TiC on a 6H-SiC(0001) substrate was studied in ML-DFT (r2SCAN), where its interface energy equals 1.1 J/m².